# Values estimated by a neural network for real and hypothetical materials (not simulated directly)

Crystal & Space group & System & Functional & Remark & Result \\
\hline
Al$_{2}$InN$_{3}$ & Cc, no. 9 & Ge$_\text{N}$, at the allowed chemical potentials that minimize its formation energy & ML-r2SCAN with HSE06 band edges & further charges may be stable & formation energy with the Fermi level at midgap 5.80 eV \\
glaserite-type V$_{2}$YRb$_{3}$O$_{8}$ & - & - & ML-r2SCAN+U+rVV10 & - & estimated bandgap energy 3.83 eV \\
amorphous Ti56La25Ge19 oxide & - & - & ML-r2SCAN with HSE06's shift & a learned potential made the glass; this method failed a lab check & estimated Tauc gap 4.34 eV \\
amorphous Si53Ta47 oxide & - & - & ML-hybrid DFT (HSE06) & a learned potential made the glass & estimated band gap (tail states included) 5.11 eV \\